These calculated values have been blurred a little, so none is exact.

Estimated metastable (2−/−) CTL above the VBM for a nearest-neighbor Ga_Si–Kᵢ pair in alpha-quartz SiO₂ (remark: the host may rearrange around Ga_Si–K_i(-2); some electrons of Ga_Si–K_i(-2) may be the host's own) (approximate r2SCAN meta-GGA): 5.6 eV.
The predicted ΔE_c (AlAs relative to In₀.₁₂₅Al₀.₈₇₅As) for the Al₀.₈₇₅In₀.₁₂₅As–AlAs heterointerface on a (001) AlAs substrate, using approximate HSE06+SOC, is 0.02 eV.
What does approximate HSE06 hybrid DFT give for the (−/0) CTL above the VBM of a nearest-neighbor Cl_O–N_O pair in monoclinic ZrO₂? 4.83 eV.
The table lists the approximate r2SCAN meta-GGA solute energy within Al₀.₂₅Ga₀.₇₅N referenced to that within GaN for Mn in place of Al or Ga at the interface of Al0.25Ga0.75N on GaN(0001) (2.85×10¹⁴ per cm²) as about 0.0 eV.
For a Σ19(331) grain boundary in Rh, second form, with O for its tight atom, the approximate r2SCAN (VASP, on a learned potential's structure, cutoff ev: 450, mesh ang: 32, semicore: True) segregation energy normalised per defect is about -1.27 eV.
We consider the Ge/Si(111) heterojunction with F incorporated interstitially at the interface (sheet concentration of 1.95×10¹⁴ atoms/cm²) (remark: another sort of site lies lower), for which the approximate r2SCAN meta-GGA segregation energy relative to bulk germanium is 0.02 eV.
